a-Hf0.57Zr0.25Y0.11B0.07O1.91 by ML-r2SCAN+rVV10 (remark: a learned potential made the glass) -> formation energy per atom (E_form) -3.67 eV/atom
a-Al0.82Ge0.18O1.59 by ML-r2SCAN+rVV10 (remark: a learned potential made the glass) -> formation energy per atom (E_form) -2.90 eV/atom
a-Ge18Se58Te24 by ML-r2SCAN+rVV10 (remark: a learned potential made the glass) -> formation energy per atom (E_form) -0.07 eV/atom
a-Ge18S55Si27 by ML-r2SCAN+rVV10 (remark: a learned potential made the glass) -> formation energy per atom (E_form) -0.43 eV/atom